Within ML-hybrid DFT (HSE06), Se on Cl's site in ZnCl2 (space group Pnma) (remark: further charges may be stable) is found to have an acceptor ionization energy (0/1−) of 2.58 eV. Within ML-DFT (r2SCAN), Cr<sub>9</sub>Cu<sub>3</sub>Ga<sub>4</sub> (space group P4/mmm) is found to have a shear modulus of 69 GPa. Nd<sub>8</sub>GeN<sub>3</sub> (space group P4/mmm) was studied in ML-r2SCAN+rVV10, where its ΔH<sub>f</sub> equals -0.96 eV/atom. Ni2HF3 (space group P42/m) was studied in ML-r2SCAN+U, where its shear modulus equals 41.3 GPa. Nb in dilute solid solution in elemental tin (space group I4<sub>1</sub>/amd) was studied in ML-DFT (r2SCAN), where its impurity solution energy relative to its pure element equals 1.62 eV. Within ML-r2SCAN+rVV10 with HSE06 band edges, InBP<sub>2</sub>(100) (P-4m2) [zincblende (110)] with a rhombohedral Bi<sub>2</sub>Te<sub>2</sub>Se(0001) overlayer is found to have a valence band offset (Bi<sub>2</sub>Te<sub>2</sub>Se relative to InBP<sub>2</sub>) of -0.43 eV. A pair of Al_Ga and Ga_Al antisite defects in GaAlO<sub>3</sub> (space group R3c) (charge: 0) was studied in ML-DFT (r2SCAN), where its close anti-site pair energy equals -0.01 eV. A neutral O vacancy in LaAsO4 (space group P-1) (O-rich) was studied in ML-DFT (r2SCAN), where its formation enthalpy equals 2.31 eV.